{"formula": "NbPd9Si2", "sg": "No. 123", "xc": "ML-r²SCAN", "σ_abs/V for a small spherical nanoparticle in water at λ = 700–1350 nm [μm²/μm³]": 2.90}
{"formula": "ThC", "sg": "No. 225", "xc": "ML-r²SCAN", "σ_abs/V for a small spherical nanoparticle in water at λ = 700–1350 nm [μm²/μm³]": 7.33}
{"formula": "SnZn7", "sg": "No. 225", "xc": "ML-r²SCAN", "σ_abs/V for a small spherical nanoparticle in water at λ = 700–1350 nm [μm²/μm³]": 0.732}
{"formula": "Ti14Mn3Al8Fe2Rh21", "sg": "No. 63", "xc": "ML-r²SCAN", "σ_abs/V for a small spherical nanoparticle in water at λ = 700–1350 nm [μm²/μm³]": 4.19}